Surrogate-model predictions

Calculations on InTe(111) with a Rh(100) overlayer with ML-estimated r2SCAN+rVV10 yield a work of separation of 2.69 J m-2.
With ML-estimated r2SCAN+rVV10, we obtain for NbAu₂(10-10) with a ZrNi₃(0001) overlayer a work of separation of 4.82 J m-2.
With ML-estimated r2SCAN+rVV10, we obtain for LiO(10-12) with an AuZn(110) overlayer (remark: this method failed a lab check: work of separation) a work of separation of 2.41 J m-2.
Calculations on Mg₂Si(111) with a MoSi₂(001) overlayer with ML-estimated r2SCAN+rVV10 (remark: this method failed a lab check: work of separation) yield a work of separation of 1.4 J m-2.
With ML-estimated r2SCAN+rVV10, we obtain for BaMoO₃(100) with a ZrIr₃(111) overlayer a work of separation of 2.61 J m-2.
Calculations on Fm-3m NbC(100) on P63/mmc Nb4AlC3(0001) with ML-estimated r2SCAN+rVV10 yield a work of separation of 3.81 J m-2.
Calculations on TlI(010) with a hexagonal C(0001) overlayer with ML-estimated r2SCAN+rVV10 (remark: this method failed a lab check: work of separation) yield a work of separation of 0.29 J m-2.
With ML-estimated r2SCAN+rVV10, we obtain for NiSb₂(010) with a Mo(110) overlayer a work of separation of 2.67 J m-2.
With ML-estimated r2SCAN+rVV10, we obtain for Ni₃Sn₄(001) with a Ga(111) overlayer a work of separation of 1.71 J m-2.
With ML-estimated r2SCAN+rVV10, we obtain for Be₂C(111) with a Ge₄As₂Te₇(0001) overlayer a work of separation of 0.39 J m-2.
With ML-estimated r2SCAN+rVV10, we obtain for P63/mmc Mg(0001) on Pm-3m ZrRu(111) a work of separation of 3.14 J m-2.
With ML-estimated r2SCAN+rVV10, we obtain for LaOCl(001) with an In₄Se₃(010) overlayer a work of separation of 0.27 J m-2.
With ML-estimated r2SCAN+rVV10, we obtain for ScPt₃(100) with a Tm(0001) overlayer a work of separation of 4.94 J m-2.
Calculations on I4/mmm CaO2(001) on P-3m1 Mg3Sb2(0001) with ML-estimated r2SCAN+rVV10 yield a work of separation of 2.21 J m-2.
Calculations on Li₂S(110) with an YbPd(110) overlayer with ML-estimated r2SCAN+rVV10 (remark: this method failed a lab check: work of separation) yield a work of separation of 0.92 J m-2.
Calculations on P-6m2 ZrTe(10-10) on C2/m BiS2(110) with ML-estimated r2SCAN+rVV10 (remark: this method failed a lab check: work of separation) yield a work of separation of 0.34 J m-2.